- Pm-3m LiTl(110)/P21/c Ca3WO6(001) stack: ML-r2SCAN+rVV10 (remark: this method failed a lab check) work of separation 1.18 J/m²
- Fm-3m SrS(100) on Pnma Ni3B(010): ML-r2SCAN+rVV10 (remark: this method failed a lab check) work of separation 1.92 J/m²
- Fm-3m LaBi(100)/Pnma NiGe(101) stack: ML-r2SCAN+rVV10 (remark: this method failed a lab check) work of separation 1.66 J/m²
- P-3m1 Sb2Te(0001)/F-43m BP(111)A stack, lattice match 3: ML-r2SCAN+rVV10 (remark: this method failed a lab check) work of separation 1.14 J/m²
- Pnma CaSc2O4(100)/Pca21 ZrO2(100) stack: ML-r2SCAN+rVV10 (remark: this method failed a lab check) work of separation 1.46 J/m²
- R-3m Sb(0001) on Pna21 BeSiN2(100): ML-r2SCAN+rVV10 (remark: this method failed a lab check) work of separation 0.71 J/m²
- Pnma SrIn2O4(100) on R-3c AlF3(01-12): ML-r2SCAN+rVV10 (remark: this method failed a lab check) work of separation 1.23 J/m²
- R-3m NaN3(01-12)/Cmce Sr2PdF6(100) stack: ML-r2SCAN+rVV10 (remark: this method failed a lab check) work of separation 0.62 J/m²
- P4/nmm HfSiS(001) on F-43m CdS(100), fit 2: ML-r2SCAN+rVV10 (remark: this method failed a lab check) work of separation 0.42 J/m²
- I4/mcm CuAl2(110)/Fm-3m ZrO2(111) stack, lattice match 2: ML-r2SCAN+rVV10 (remark: this method failed a lab check) work of separation 1.08 J/m²
- Cmcm TiSi2(021)/P63mc BeO(10-10) stack: ML-r2SCAN+rVV10 (remark: this method failed a lab check) work of separation 0.60 J/m²
- Fm-3m LaS(100) on I4/mmm ZrAl3(001): ML-r2SCAN+rVV10 (remark: this method failed a lab check) work of separation 1.56 J/m²
- I41/amd CaCrO4(100) on Cmcm FeAl6(001): ML-r2SCAN+rVV10 (remark: this method failed a lab check) work of separation 2.05 J/m²
- Pm-3m PrHg(111)/P21/c MoO2(010) stack: ML-r2SCAN+rVV10 (remark: this method failed a lab check) work of separation 2.39 J/m²
- Pm-3m BaZrO3(110)/P-62m CaAgP(10-10) stack: ML-r2SCAN+rVV10 (remark: this method failed a lab check) work of separation 1.39 J/m²
- P4/mbm V3B2(201)/Pm-3m LaCd(110) stack: ML-r2SCAN+rVV10 (remark: this method failed a lab check) work of separation 2.81 J/m²